# ML estimates for materials that may not exist

Formula; Functional; Remark; Work per unit area to separate the interface without relaxation [J m⁻²]
Be₃Y–a-HfO₂ interface; ML-r2SCAN; a learned potential made the glass; 3.30
largely disordered AlBa–a-ZrO₂ interface; ML-r2SCAN; a learned potential made the glass; 2.61
crystalline Mo₃Ru–a-HfSiO₄ interface; ML-r2SCAN; a learned potential made the glass; 1.78
largely disordered Sc₃Ir–a-HfO₂ interface, with 7 O/nm² at the interface; ML-r2SCAN; a learned potential made the glass; 3.82
TaZr on amorphous HfO2 with 2 O/nm² between them; ML-r2SCAN; a learned potential made the glass; 3.59
Al3Be on amorphous ZrO2; ML-r2SCAN; a learned potential made the glass; 2.31
largely disordered Zn₃Sr–a-HfO₂ interface, with 4.5 O/nm² at the interface; ML-r2SCAN; a learned potential made the glass; 2.88
CoLu on amorphous HfO2; ML-r2SCAN; a learned potential made the glass; 3.38
Re₃Pd–a-ZrO₂ interface; ML-r2SCAN; a learned potential made the glass; 1.86
Mo–a-HfSiO₄ interface; ML-r2SCAN; a learned potential made the glass; 1.69
crystalline W3AlC4 on amorphous HfO2; ML-r2SCAN; a learned potential made the glass; 1.95
largely disordered BeRh–a-ZrO₂ interface, with 7 O/nm² at the interface; ML-r2SCAN; a learned potential made the glass; 4.12
AlTa–a-ZrO₂ interface; ML-r2SCAN; a learned potential made the glass; 2.38
crystalline AlLa–a-ZrO₂ interface; ML-r2SCAN; a learned potential made the glass; 3.30
crystalline MoVC₂–a-ZrO₂ interface; ML-r2SCAN; a learned potential made the glass; 1.28
CuIr on amorphous Al2O3; ML-r2SCAN; a learned potential made the glass; 1.36
Pt₃Si–a-SiO₂ interface; ML-r2SCAN; a learned potential made the glass; 0.35
AuLa on amorphous HfSiO4; ML-r2SCAN; a learned potential made the glass; 2.05
Au₃Ta–a-Al₂O₃ interface, with 7 O/nm² at the interface; ML-r2SCAN; a learned potential made the glass; 2.64
V₃Sr–a-HfO₂ interface; ML-r2SCAN; a learned potential made the glass; 2.61
crystalline VW–a-SiO₂ interface; ML-r2SCAN; a learned potential made the glass; 2.28
Cr3Al on amorphous Al2O3; ML-r2SCAN; a learned potential made the glass; 1.73
crystalline Tc₃Ta–a-ZrO₂ interface; ML-r2SCAN; a learned potential made the glass; 3.01
AlCa–a-HfO₂ interface; ML-r2SCAN; a learned potential made the glass; 2.47